Q: What does ML-r2SCAN+rVV10 give for TlFeIn2P4 (P222_1)?
A: The shear modulus is 30.9 GPa.

Q: What does ML-r2SCAN+rVV10 give for C12H14Cl2N2O8 (P-1)?
A: The hole effective mass mh* is 10.2 m0.